Machine-learning estimates, not calculations

a tungsten mononitride (10-10) (P-6m2)/ScAuSn(100) (F-43m) stack was studied in ML-r2SCAN+rVV10 (remark: this method failed a lab check: work of separation), where its ideal work of separation equals 1.39 J m-2.

Im-3m Mo(110) on P6/mmm TiB2(10-11) was studied in ML-r2SCAN+rVV10, where its ideal work of separation equals 4.72 J m-2.

a tantalum disulfide (0001) (P6_3/mmc)/NbIr3(100) (Pm-3m) stack was studied in ML-r2SCAN+rVV10, where its ideal work of separation equals 2.87 J m-2.

a tetrapalladium sulfide (110) (P-42_1c)/lithium cobalt oxide (0001) (R-3m) stack was studied in ML-r2SCAN+rVV10 (remark: this method failed a lab check: work of separation), where its ideal work of separation equals 1.32 J m-2.

P63/mcm Ti5Si3(0001) on P-3m1 AgScSe2(10-10) was studied in ML-r2SCAN+rVV10 (remark: this method failed a lab check: work of separation), where its ideal work of separation equals 2.33 J m-2.

Within ML-r2SCAN+rVV10, gold(001)/niobium pentoxide (100) (B-type pentoxide type) (remark: this method failed a lab check: a work of adhesion's change between two substrates) is found to have an ideal work of separation of 0.68 J m-2.

Within ML-r2SCAN+rVV10, a tungsten disilicide (001) (I4/mmm)/iridium oxide (101) (P4_2/mnm) stack is found to have an ideal work of separation of 3.86 J m-2.

Within ML-r2SCAN+rVV10, a Ta2GaC(0001) (P6_3/mmc)/barium titanate (110) (P4mm) stack (remark: this method failed a lab check: work of separation) is found to have an ideal work of separation of 2.25 J m-2.